Output of a DFT surrogate for real and hypothetical materials

With ML-r2SCAN with HSE06's shift, we obtain for Hf0.89Ta0.06La0.05O2 glass (remark: a learned potential made the glass; this method failed a lab check) a predicted E_Tauc of 5.26 eV.
With ML-HSE06+SOC, we obtain for the InxGa1−xSb (x = 0.1875)/Al0.125Ga0.875As0.375Sb0.625 interface on a (001) InP substrate (remark: this method failed a lab check) a conduction-band offset (Al0.125Ga0.875As0.375Sb0.625 minus In0.1875Ga0.8125Sb) of -0.09 eV.
Calculations on InO16Os4Sc3 (space group P2/c) (for T = 300 K) with ML-DFT-r2SCAN yield a phonon thermal conductivity of the isotopically pure crystal of 8.7 W m-1 K-1.
With ML-r2SCAN+rVV10, we obtain for LaTiN2 (space group R-3m) a formation enthalpy of -1.63 eV/atom.
Calculations on CuAu(101) on GeO2(101) (rutile structure) with ML-r2SCAN+rVV10 with HSE06 band edges yield a Schottky barrier to the conduction band of 0.65 eV.
Calculations on tetragonal InPS4 (100) on a cubic BaS (100) substrate with ML-r2SCAN+rVV10 with HSE06 band edges yield a valence-band offset (InPS4 minus BaS) of -1.80 eV.
With ML-DFT-r2SCAN, we obtain for BaLuGe4N7 (space group P41) a hole eff. mass of 3.6 m_0.
With ML-DFT-HSE06, we obtain for LaS2Se4Y3 (space group P-1) a predicted band-gap energy of 2.06 eV.
With ML-r2SCAN+rVV10 with HSE06 band edges, we obtain for cubic Cs2TeCl6 (111) on a rhombohedral CaPtF6 (01-12) substrate a valence-band offset (Cs2TeCl6 minus CaPtF6) of 1.93 eV.
Calculations on Ca2PaSe6Tl3 (space group Cmcm) with ML-HSE06 with spin-orbit coupling where it matters, averaged at 300 K yield an average hole effective mass (HSE06) of 0.55 m_0.
Calculations on the hexagonal Co (0001)/hexagonal CaIn2P2 (0001) contact with ML-r2SCAN+rVV10 with HSE06 band edges (remark: this method failed a lab check) yield a Schottky barrier to the conduction band of 1.17 eV.
Calculations on Sr3TiO5 (space group Amm2) with ML-DFT-r2SCAN (remark: without LO-TO splitting) yield a maximum zone-center phonon frequency (no LO-TO splitting) of 707 cm⁻¹.
Calculations on Sb (0001) deposited on β-YF3-structured YF3 (010) with ML-r2SCAN+rVV10 with HSE06 band edges yield a Schottky barrier to the conduction band of 3.97 eV.
Calculations on Se0.91Ge0.07Zn0.02 glass with ML-r2SCAN+rVV10 (remark: a learned potential made the glass) yield a Young modulus of 12.3 GPa.
Calculations on amorphous Si44H41Ta15 oxide with ML-r2SCAN+rVV10 (remark: a learned potential made the glass) yield a Young modulus of 56 GPa.
Calculations on Er2Ge3Zn (space group Fmmm) with ML-DFT-r2SCAN yield a shear modulus of 37.8 GPa.